ML estimates for materials that may not exist (not simulated directly):

amorphous SiO2/HfO2 with a mixed-oxide dipole layer (75% Nd, 25% C) was studied in ML-r²SCAN (remark: a learned potential made the glass; this method failed a lab check; the HfO2 is largely crystalline), where its gate threshold voltage shift equals -0.53 V.